Estimated by a model fitted to DFT

## I4/mcm Ta2Si(211) on Pm-3m SrMg(111)
estimated r²SCAN+rVV10 results
separation work: 2.2 J/m2

## ZrSi2(021)/CoPt(001)
estimated r²SCAN+rVV10 results
separation work: 4.3 J/m2

## Zr5Te4(110)/ZrSi2(001)
estimated r²SCAN+rVV10 results
separation work: 1.9 J/m2

## Nb2Se(001)/W2C(111)
estimated r²SCAN+rVV10 results
separation work: 2.6 J/m2

## In(001)/ZnTe(110)
estimated r²SCAN+rVV10 results
remark: this method failed a lab check: work of separation
separation work: 0.5 J/m2

## Rh(111)/Fe3C(110)
estimated r²SCAN+rVV10 results
separation work: 5.2 J/m2

## RuO2(101)/Cu(100)
estimated r²SCAN+rVV10 results
separation work: 1.9 J/m2

## VB2(10-12)/Ru(10-11)
estimated r²SCAN+rVV10 results
separation work: 4.9 J/m2

## HoHg(110)/GdAlO3(001)
estimated r²SCAN+rVV10 results
remark: this method failed a lab check: work of separation
separation work: 2.1 J/m2

## K2PtS2(011)/LiC(011)
estimated r²SCAN+rVV10 results
separation work: 0.4 J/m2

## TiPtSn(100)/Ge(100)
estimated r²SCAN+rVV10 results
separation work: 2.1 J/m2

## HoHg(111)/ZrSi(010)
estimated r²SCAN+rVV10 results
separation work: 2.3 J/m2

## LiF(100)/NbRuSb(100)
estimated r²SCAN+rVV10 results
separation work: 0.5 J/m2

## HfMo2(110)/Bi2Sn2O7(110)
estimated r²SCAN+rVV10 results
remark: this method failed a lab check: work of separation
separation work: 3.6 J/m2

## Cmcm TiSi2(021) on Fd-3m LaPt2(110)
estimated r²SCAN+rVV10 results
separation work: 3.2 J/m2

## Sn(110)/Ba3P4(010)
estimated r²SCAN+rVV10 results
remark: this method failed a lab check: work of separation
separation work: 0.9 J/m2

## Pnma Ni2Ge(101) on R-3m Sb(0001)
estimated r²SCAN+rVV10 results
separation work: 1.4 J/m2

## LaPt2(100)/CrB4(101)
estimated r²SCAN+rVV10 results
separation work: 3.1 J/m2

## Ag(111)/Co2Si(100)
estimated r²SCAN+rVV10 results
separation work: 2.5 J/m2

## Y5Si3(0001)/RbSmSe2(0001)
estimated r²SCAN+rVV10 results
remark: this method failed a lab check: work of separation
separation work: 0.9 J/m2

## TiC(100)/AgInS2(101)
estimated r²SCAN+rVV10 results
remark: this method failed a lab check: work of separation
separation work: 0.9 J/m2

## Pt(001) on Ta2O5(111) (B-type pentoxide structure)
estimated r²SCAN+rVV10 results
remark: this method failed a lab check: a work of adhesion's change between two substrates
ideal work of separation (W_sep): 1 J/m2

## V3B2(201)/Ta2Se3(10-1)
estimated r²SCAN+rVV10 results
separation work: 1.7 J/m2

## NiSi(001)/LiAlGe(110)
estimated r²SCAN+rVV10 results
remark: this method failed a lab check: work of separation
separation work: 1.9 J/m2

## δ-NbN(100)/MnO2(100)
estimated r²SCAN+rVV10 results
remark: this method failed a lab check: work of separation
separation work: 2.5 J/m2

## Fe3Si(111)/SrSn(010)
estimated r²SCAN+rVV10 results
separation work: 1.6 J/m2

## Sr2Ta2O7(010)/BiOCl(001)
estimated r²SCAN+rVV10 results
separation work: 0.4 J/m2

## KBr(110)/RbNdSe2(10-14)
estimated r²SCAN+rVV10 results
separation work: 0.3 J/m2

## Sr3Ti2O7(001)/AlInN2(100) [wurtzite (11-20)]
estimated r²SCAN+rVV10 results
separation work: 2.5 J/m2

## Fd-3m HfMo2(111) on F-43m CdTe(100)
estimated r²SCAN+rVV10 results
remark: this method failed a lab check: work of separation
separation work: 2.7 J/m2

## BaPd(010)/FeNi3(110)
estimated r²SCAN+rVV10 results
separation work: 1.8 J/m2

## Ti2O3(11-20)/BaHCl(001)
estimated r²SCAN+rVV10 results
remark: this method failed a lab check: work of separation
separation work: 0.8 J/m2